1. TbSO5H (11-1) surface (P2_1/c): ML-DFT (r2SCAN) (remark: 4f levels left out) ionization potential (IP) 7.47 eV
2. CaP2S6 (C2/c), neutral phosphorus vacancy defect, P-rich: ML-DFT (r2SCAN) formation energy E_f 2.25 eV
3. Ra2CrH6 (Fm-3m): ML-DFT (r2SCAN) ρ(300 K) 70 μΩ cm
4. SnMg3Na2As4 (0001) surface (P-3m1): ML-r²SCAN+rVV10 ionization potential (IP) 2.91 eV